# Output of a DFT surrogate for real and hypothetical materials (not first-principles results)

ML-r²SCAN run on CsRbYFeS6 (P2_1/m, monoclinic) finished: clamped-ion dielectric permittivity ε(∞) = 5.18
ML-r2SCAN+rVV10 run on Ta2C (0001) [P-3m1]/SrHBr (001) [P4/nmm] (remark: this method failed a lab check) finished: work of separation = 0.67 J/m2
ML-r²SCAN run on lanthanum molybdenum nitride (La2MoN3) (P2_1/m, monoclinic) finished: Drude plasma frequency = 2.04 eV
ML-r2SCAN with HSE06's shift run on amorphous Si17Ti24S22Se37 (remark: a learned potential made the glass; this method failed a lab check) finished: predicted Tauc-plot optical bandgap = 1.83 eV
ML-r²SCAN run on Gd2Te6OsPd10 (P-4m2), (114) surface finished: work function φ = 4.42 eV
ML-r2SCAN, quasi-harmonic to first order run on magnesium cadmium antimonide (Mg2CdSb2) (Ibca, orthorhombic) finished: mean linear thermal expansion coefficient at 300 K from r2SCAN = 13.5 ppm/°C
ML-r2SCAN with HSE06 band edges run on ZnBeP2ON4 (Cmc2_1, orthorhombic), vacancy on the Zn sublattice (remark: further charges may be stable) finished: charge-state transition level (0/-) referenced to the VBM = 1.06 eV
ML-HSE run on Ba3Sr6Ga2Fe4F36 (P1, triclinic), Ti-on-Fe substitution (remark: further charges may be stable) finished: charge-state transition level (0/-) referenced to the VBM = 5.43 eV